Estimated by a model fitted to DFT

formula	method	remark	result
Te₂SO₇(010) with a ruthenium aluminide (100) overlayer	ML-predicted r2SCAN+rVV10	this method failed a lab check: work of separation	work per unit area to separate the interface into two free surfaces 1 J m⁻²
aluminum(111) with a Nb₃Pt(111) overlayer	ML-predicted r2SCAN+rVV10	-	work per unit area to separate the interface into two free surfaces 4.02 J m⁻²
hexagonal cadmium sulfide (11-20) with an Ir₄Si₅(001) overlayer	ML-predicted r2SCAN+rVV10	this method failed a lab check: work of separation	work per unit area to separate the interface into two free surfaces 1.14 J m⁻²
silver sulfate (111) with a SrZrN₂(10-14) overlayer	ML-predicted r2SCAN+rVV10	-	work per unit area to separate the interface into two free surfaces 1.46 J m⁻²
zinc germanium arsenide (100) with a ZrPtGe(100) overlayer	ML-predicted r2SCAN+rVV10	this method failed a lab check: work of separation	work per unit area to separate the interface into two free surfaces 2.86 J m⁻²
B₁₃C₂(01-15) with a Pt₃Ge(211) overlayer	ML-predicted r2SCAN+rVV10	-	work per unit area to separate the interface into two free surfaces 3.68 J m⁻²
I4/mmm In(001) on Fm-3m Cu(110)	ML-predicted r2SCAN+rVV10	-	work per unit area to separate the interface into two free surfaces 2.26 J m⁻²
P6/mmm TaB2(10-11) on Im-3m Fe(100)	ML-predicted r2SCAN+rVV10	-	work per unit area to separate the interface into two free surfaces 4.19 J m⁻²
tungsten monoboride (001) with a vanadium phosphide (10-10) overlayer	ML-predicted r2SCAN+rVV10	-	work per unit area to separate the interface into two free surfaces 3.87 J m⁻²
gold(001) coating on tin dioxide (101)	ML-predicted r2SCAN+rVV10	this method failed a lab check: a work of adhesion's change between two substrates	reversible work per unit area to separate the interface into two free surfaces 1.14 J m⁻²
MnIr(112) with a diiridium phosphide (100) overlayer	ML-predicted r2SCAN+rVV10	-	work per unit area to separate the interface into two free surfaces 5.03 J m⁻²
trigonal lanthanum oxide (01-11) with a titanium(10-10) overlayer	ML-predicted r2SCAN+rVV10	this method failed a lab check: work of separation	work per unit area to separate the interface into two free surfaces 1.99 J m⁻²
beryllium telluride (111)B with a gallium arsenide (111)B overlayer	ML-predicted r2SCAN+rVV10	-	work per unit area to separate the interface into two free surfaces 0.97 J m⁻²
Al3Sc(111) on LiTaO3(11−20) (lithium niobate structure)	ML-predicted r2SCAN+rVV10	this method failed a lab check: a work of adhesion's change between two substrates	reversible work per unit area to separate the interface into two free surfaces 1.54 J m⁻²
hexagonal carbon(0001) with a platinum digermanide (101) overlayer	ML-predicted r2SCAN+rVV10	-	work per unit area to separate the interface into two free surfaces 0.39 J m⁻²
Pnnm InS(010) on F-43m CdSe(110)	ML-predicted r2SCAN+rVV10	-	work per unit area to separate the interface into two free surfaces 0.65 J m⁻²
BaPdS₂(110) with a silver aluminum telluride (103) overlayer	ML-predicted r2SCAN+rVV10	-	work per unit area to separate the interface into two free surfaces 0.48 J m⁻²
Pt₂Ge(11-21) with a titanium(0001) overlayer	ML-predicted r2SCAN+rVV10	-	work per unit area to separate the interface into two free surfaces 4.96 J m⁻²
VIr₃(100) with a chromium(100) overlayer	ML-predicted r2SCAN+rVV10	-	work per unit area to separate the interface into two free surfaces 4.81 J m⁻²
R-3m BaSiF6(10-10) on I-4 BPO4(100)	ML-predicted r2SCAN+rVV10	-	work per unit area to separate the interface into two free surfaces 0.27 J m⁻²
SrGa₄O₇(100) with a calcium dialuminate (100) overlayer	ML-predicted r2SCAN+rVV10	-	work per unit area to separate the interface into two free surfaces 2.32 J m⁻²
gadolinium aluminate (001) with a K₂Pt(110) overlayer	ML-predicted r2SCAN+rVV10	-	work per unit area to separate the interface into two free surfaces 0.9 J m⁻²
Sr₂Sn(001) with a ZrW₂(100) overlayer	ML-predicted r2SCAN+rVV10	this method failed a lab check: work of separation	work per unit area to separate the interface into two free surfaces 2.05 J m⁻²
strontium titanate (100) with a dinickel germanide (001) overlayer	ML-predicted r2SCAN+rVV10	this method failed a lab check: work of separation	work per unit area to separate the interface into two free surfaces 1.77 J m⁻²
R-3m Sb(0001) on P42/mnm RuO2(100)	ML-predicted r2SCAN+rVV10	-	work per unit area to separate the interface into two free surfaces 0.76 J m⁻²
indium(101) with a Nb₅Ge₃(110) overlayer	ML-predicted r2SCAN+rVV10	-	work per unit area to separate the interface into two free surfaces 2.37 J m⁻²
tantalum monoboride (001) with an yttrium antimonide (100) overlayer	ML-predicted r2SCAN+rVV10	-	work per unit area to separate the interface into two free surfaces 2.59 J m⁻²
barium magnesium tungstate (100) with a bcc tungsten(110) overlayer	ML-predicted r2SCAN+rVV10	this method failed a lab check: work of separation	work per unit area to separate the interface into two free surfaces 2.11 J m⁻²
Pnma Ru4Si3(001) on P21212 Pd7Se4(110)	ML-predicted r2SCAN+rVV10	-	work per unit area to separate the interface into two free surfaces 3.27 J m⁻²
indium niobate (010) with a Nb₅B₆(010) overlayer	ML-predicted r2SCAN+rVV10	this method failed a lab check: work of separation	work per unit area to separate the interface into two free surfaces 3.15 J m⁻²
P63/mcm Zr5Si3(10-10) on P63/mmc RhTe(10-10)	ML-predicted r2SCAN+rVV10	-	work per unit area to separate the interface into two free surfaces 2.8 J m⁻²
Ta₄AlC₃(0001) with a ruthenium(10-11) overlayer	ML-predicted r2SCAN+rVV10	-	work per unit area to separate the interface into two free surfaces 5.8 J m⁻²